Values estimated by a neural network for known or invented materials (not simulated directly)

We ran ML-HSE06 with spin–orbit coupling on In0.6875Ga0.3125P/GaP on GaP(001) (remark: this method failed a lab check) and found that its valence band offset ΔE_v (positive if lower in GaP) is 0.29 eV.
When Ge/GaAs0.9375P0.0625 on In0.25Ga0.75As(001) is calculated with ML-HSE06 with spin–orbit coupling (remark: this method failed a lab check), the valence band offset ΔE_v (positive if lower in GaAs₀.₉₃₇₅P₀.₀₆₂₅) is 0.54 eV.
We ran ML-DFT (r2SCAN) on the (12-38) surface of Be3Al2N4 in R-3m and found that its ionization potential is 4.57 eV.
We ran ML-r2SCAN+U on a (101̄0)-oriented surface of hexagonal CaMnO₃ in P6₃/mmc (from the bulk band edges) and found that its ionization potential is 5.29 eV.
When Cd(0001) on top of Sb₂O₃(100) is calculated with ML-r2SCAN+rVV10 (remark: this method failed a lab check), the interfacial cleavage energy is 0.25 J/m².
When the point defect Zr_V in monoclinic MgV₂O₆ in C2/m (in the growth that favours it most) is calculated with ML-r2SCAN with HSE06 band edges (remark: further charges may be stable), the defect formation energy at mid-gap is 2.83 eV.
We ran ML-HSE06 with spin–orbit coupling on In0.75Ga0.25As0.1875P0.8125/In0.875Ga0.125As0.5625Sb0.4375 on InP(001) (remark: this method failed a lab check) and found that its valence band offset ΔE_v (positive if lower in In₀.₈₇₅Ga₀.₁₂₅As₀.₅₆₂₅Sb₀.₄₃₇₅) is -0.91 eV.
When BaTiO₃/PbZrₓTi₁₋ₓO₃ (x = 0.25) (substrate: Sr₀.₅Ca₀.₅Zr₀.₇₅Ti₀.₂₅O₃(001)) is calculated with an ML model of a dielectric-dependent hybrid with spin–orbit coupling (remark: this method failed a lab check), the valence band offset ΔE_v (positive if lower in PbZr₀.₂₅Ti₀.₇₅O₃) is -0.74 eV.
When diamond(110) contacted by Mo₃Os is calculated with ML-r2SCAN with HSE06 band edges (remark: this method failed a lab check), the barrier height Φ_Bn is 4.33 eV.
We ran ML-DFT (r2SCAN) on triclinic KLi₂Ag₂S₃ in P1̄ and found that its ω_p is 2.03 eV.
When rhombohedral Ra₂TiPoO₆ in R3m is calculated with ML-hybrid DFT (HSE06) (remark: without LO-TO splitting), the top zone-centre optical mode is 732 1/cm.
When Fm-3m RbCl(100) on P213 FeSi(110) is calculated with ML-r2SCAN+rVV10 with HSE06 band edges, the valence band offset ΔE_v (positive if lower in FeSi) is -2.82 eV.
When C24H20BNa in I-42m is calculated with ML-hybrid DFT (HSE06), the ion-clamped dielectric constant is 2.68.
We ran ML-DFT (r2SCAN) on amorphous SiO₂/HfO₂ with a mixed-oxide dipole layer (50% Sn, 50% Ta) (remark: a learned potential made the glass; this method failed a lab check; the HfO2 is largely crystalline) and found that its V_t shift is -0.168 V.
When the (102) surface of Hg3BeS4 in I-42m (from the bulk band edges) is calculated with ML-r2SCAN+rVV10, the ionization potential is 6.01 eV.
When a (101̄0)-oriented surface of trigonal BaCa₂As₂ in P3̄m1 (from the bulk band edges) is calculated with ML-r2SCAN+rVV10, the ionization potential is 3.16 eV.